bismuth copper oxide (Bi3CuO) (Pm-3m, #221) | ML-r2SCAN+rVV10 | R at λ = 650 nm: 60.3 %
ZnC3O3N5H5 (I4/mmm, #139) | ML-r2SCAN+rVV10 shifted to the HSE06 gap | E_onset (direct absorption, α = 10/μm): 6.59 eV
Nd9Mn3In2GaTe21 (P6_3, #173) | ML-r²SCAN | ω_max: 206 cm-1
Ca6Au5Sn (Immm) | ML-r²SCAN | minimum Drude plasma frequency over polarization directions: 3.93 eV
barium scandium sulfide (BaSc2S4) (Pnma, #62) | ML-r2SCAN+rVV10 and r2SCAN | maximum polar LO phonon wavenumber: 387 cm-1
Y2MgTi3Zn2Pd14 (R3m) | ML-r²SCAN | resistivity–mean free path product along the best axis: 20.7 ×10⁻¹⁶ Ω m²
CsNb(AsO4)2 (R-3m) | ML-r2SCAN+U and HSE06 | intensity of the strongest IR band: 6469 km/mol
scandium rhodium oxide (Sc2Rh4O9) (P-3c1, #165) | ML-r²SCAN | E(VB) − E(VB−1): 0.001 eV
radium manganese oxide (RaMnO2) (P3_121, #152) | ML-r2SCAN+U | Weiss temperature: -322 K
intermetallic Ir2MgAl3 (P6_3/mmc, #194) | ML-r²SCAN | real part of the dielectric function at 633 nm: -1.5
Fe2Sb (P4/nmm) | ML-r²SCAN | ω_max: 265 cm-1
intermetallic Y3Ga2Mg9 (Immm, #71) | ML-r²SCAN | unscreened intraband plasma energy: 3.45 eV
barium zinc fluoride (BaZnF) (P2_1/m, #11) | ML-r2SCAN+rVV10 | density of states at the Fermi level: 0.325 per eV per atom
intermetallic W5Fe (Cmmm, #65) | ML-r²SCAN | elastic stiffness constant C13: 208 GPa
radium calcium titanium oxide (RaCa3Ti4O12) (Pm, #6) | ML-r²SCAN | vibrational free energy F_vib at T = 200 K: 50.8 meV atom⁻¹
strontium tin arsenide (Sr6Sn2As) (Fm-3m, #225) | ML-r²SCAN | elastic stiffness constant C11: 48 GPa